{"formula": "N-terminated MoN (11−20) covered by RuAl (110)", "xc": "ML-r²SCAN+rVV10", "equilibrium interfacial distance d_0 [Å]": 1.0}
{"formula": "PbWO4 (001) covered by TiAl (101)", "xc": "ML-r²SCAN+rVV10", "equilibrium interfacial distance d_0 [Å]": 1.3}
{"formula": "Sb(0001) on SnO2(110) (rutile structure)", "xc": "ML-r²SCAN+rVV10", "equilibrium interfacial distance d_0 [Å]": 1.9}
{"formula": "Ta-terminated Ta2N (10−11) covered by Pb (001)", "xc": "ML-r²SCAN+rVV10", "equilibrium interfacial distance d_0 [Å]": 1.6}
{"formula": "Ti-terminated Ti2SC (0001) covered by Cu (001)", "xc": "ML-r²SCAN+rVV10", "equilibrium interfacial distance d_0 [Å]": 2.2}
{"formula": "Nb2C (0001) covered by Ni (111)", "xc": "ML-r²SCAN+rVV10", "equilibrium interfacial distance d_0 [Å]": 2.2}
{"formula": "Zr-terminated SrZrO3 (101) covered by Pt3Sn (111)", "xc": "ML-r²SCAN+rVV10", "equilibrium interfacial distance d_0 [Å]": 2.3}
{"formula": "bixbyite-type In2O3 (110) covered by Ni (001)", "xc": "ML-r²SCAN+rVV10", "equilibrium interfacial distance d_0 [Å]": 1.6}